These calculated values have been blurred a little, so none is exact.

Modelling the Si0.5Ge0.5/Si(001) interface (remark: the alloy is an ordered stand-in) with approximate DFT-HSE06, one finds that the valence band lineup (Si0.5Ge0.5 measured from Si) is 0.33 eV.
With approximate DFT-r2SCAN, the metastable acceptor ionization energy (0/-1) for the S-vacancy pair (SO–VZn) in wurtzite ZnO (P63mc, No. 186) (remark: S_O–v_Zn can rearrange into a lower defect) is 0.62 eV.
Approximate r2SCAN with HSE06 band edges | Si(111) contacted by ScSi, with segregated Ga (remark: this method failed its lab check) | φBn | 0.95 eV
Q: What is the approximate HSE06+SOC valence band lineup (Cd0.5Mg0.5Se0.0625Te0.9375 measured from CdTe) for the interface of Cd0.5Mg0.5Se0.0625Te0.9375 with CdTe, pseudomorphic on CdTe(001)? A: about -0.35 eV.
In the case of migration of the Sn interstitial in C (Fd-3m, No. 227, diamond-cubic, q=+2) (remark: r2SCAN's barrier changed by -0.55 eV from the smaller supercell to the larger, so it may not be converged in the cell's size; In r2SCAN a form with the displaced host atom further from the guest, or the host further rearranged, lies up to 0.5 eV below the lowest compact form), the migration barrier for 3D diffusion from approximate DFT-HSE06 is 4.3 eV.
Next is migration of the Zn interstitial in GeO2 (P3121, No. 152, α-quartz, q=+2), where approximate DFT-r2SCAN puts the upper bound on the 3D migration barrier at about 1.5 eV.
The valence band lineup (Al0.0625Ga0.9375P measured from In0.125Ga0.875P) that approximate HSE06+SOC assigns to Al0.0625Ga0.9375P/In0.125Ga0.875P on AlAs0.375P0.625(001) is 0.01 eV.
Evaluating the conduction band lineup (Si0.5Ge0.5 measured from Si) for the Si0.5Ge0.5/Si(110) interface (remark: the alloy is an ordered stand-in) with approximate DFT-r2SCAN gives about -0.04 eV.
For O solute in Ir at 800 K, approximate DFT-r2SCAN gives the segregation energy at the most favorable site as -1.70 eV.
Property: migration barrier for 3D diffusion; system: diffusion of Zn-site Ca via Zn vacancies in ZnS (F-43m, No. 216, zinc-blende, q=-2) (remark: The r2SCAN search in 216 sites also met a path whose top is at only about 1.3 eV); approximate DFT-r2SCAN value: about 1.7 eV.
The pair binding energy (neutral defects, > 0 is attractive) for the Pt-F pair (Pt_Si–F_i) in diamond cubic Si, according to approximate DFT-HSE06, is 1.00 eV.
In this work, the conduction band lineup (WSeS measured from WSe2) for WSeS on WSe2 at the approximate r2SCAN+rVV10 with HSE06 band edges level is -0.3 eV.
For sample 2 of the contact of amorphous Zr0.50Si0.50 on silicon with Si replaced by P at plane 3, site 2 (4 Si neighbours), the approximate HSE06+SOC change in electron Schottky barrier height is 0.06 eV.
For the ΔG_seg at grain boundaries for Os solute in Mo at 400 K, the approximate DFT-r2SCAN value is about -0.96 eV.
This section concerns the Zn-Zn pair (ZnGa–ZnGa) in InGaZnO4 (P2/m, No. 10, an ordered alloy), whose pair binding energy (Zn_Ga[0] + Zn_Ga[+1] ⇌ (Zn_Ga-Zn_Ga)[+1], > 0 is attractive) in approximate PBE0 is 0.39 eV.
